Machine-learning estimates, not calculations

Within surrogate HSE06 hybrid DFT, a Li_Hf-S_O pair in monoclinic HfO2 (P2_1/c, #14) is found to have a binding energy for neutral defects (positive means attraction) of 4.7 eV.
Within surrogate HSE06 hybrid DFT, interstitial silicon (Si_i) diffusion in corundum Al2O3 (-2 charge state) is found to have a migration barrier of 1.87 eV.